These calculated values have been blurred a little, so none is exact.

Evaluating the valence band offset E_v(bottom layer) − E_v(top layer) for a vertical ZrSeS/Sb2Te3 heterostructure of monolayers (remark: this method failed a lab check: barrier for holes) with approximate r2SCAN+rVV10 with HSE06 band edges gives about 1.02 eV.
In the case of La on Al's site next to Mg on Al's site in alpha-Al2O3 (R-3c) (remark: the host may rearrange around La_Al–Mg_Al(+1)), the (0/+1) defect level above the top of the valence band from approximate PBE0 is 1.30 eV.
We consider Pb substituting for Ge at the interface between GaAs and the Ge(001) substrate (1.55·10¹⁴ at./cm²), for which the approximate HSE06 band offset shift (GaAs − Ge) is about 0.08 eV.
Here the band offset shift (In0.5Ga0.5As − InP) for substitutional B on the Ga or In site at the In0.5Ga0.5As/InP(001) heterointerface (0.72·10¹⁴ at./cm²) is given by approximate r2SCAN as 0.00 eV.
If approximate HSE06 with spin–orbit coupling is used for the AlAs/GaAs interface, coherently strained to (110)-oriented GaAs, the resulting conduction band offset E_c(second layer) − E_c(first layer) is about -0.28 eV.
The entry for a bismuth substitutional paired with a bismuth substitutional in Ge records the approximate r2SCAN (0/+2) defect level above the top of the valence band as 0.42 eV.
The approximate r2SCAN number for the highest solute-jump saddle-point energy E_sp of Sn migration by the vacancy mechanism in GaP (F-43m, zinc-blende, on Ga's site, paired with a vacancy of Ga, charge -2) is about 1.82 eV.
The value we adopt for the approximate HSE06 binding energy (neutral pair from neutral constituents, positive means attraction) of Sn on C's site next to Sn on C's site in C (Fd-3m) (remark: Sn_C–Sn_C(0) may not be converged) is about -4.27 eV.
At the approximate r2SCAN+rVV10 with HSE06 band edges level, the valence band offset E_v(film) − E_v(substrate) for Bi2In4S9 (101) [P2_1/m] on RbDyS2 (0001) [R-3m] (remark: 4f levels left out) is -1.03 eV.
Note that the approximate HSE06 binding energy (neutral pair from neutral constituents, positive means attraction) for a sulfur-on-oxygen substitution paired with the oxygen self-interstitial in monoclinic HfO2 (remark: S_O–O_i(0) has rearranged away from the named sites) is about 2.15 eV.
We consider a barium-on-hafnium substitution paired with an indium-on-hafnium substitution in monoclinic HfO2 (P2_1/c, no. 14) (remark: the host may rearrange around Ba_Hf–In_Hf(0); the host may rearrange around Ba_Hf(0)), for which the approximate HSE06 binding energy (neutral pair from neutral constituents, positive means attraction) is 0.57 eV.
Estimated (-4/-2) defect level above the top of the valence band for Mg on Hf's site next to Sr on Hf's site in HfZrO4 (Pc, an ordered alloy) (remark: the host may rearrange around Mg_Hf–Sr_Hf(-2)) (approximate HSE06): 1.55 eV.
Approximate HSE06 puts the ΔE_m for 3D migration for interstitial arsenic diffusion in HfSiO4 (I4_1/amd, no. 141, zircon-type, 3+ charge state) at about 1.59 eV.
Entry for zinc-vacancy-assisted migration of zinc-site tin in zinc telluride (ZnTe) (neutral charge state): approximate HSE06 highest solute-jump saddle-point energy E_sp = about 1.53 eV.
Modelling a nitrogen-on-boron antisite paired with a silicon-on-boron substitution in h-BN (P6_3/mmc, no. 194) with approximate HSE06, one finds that the (+1/+2) defect level above the top of the valence band is 1.41 eV.
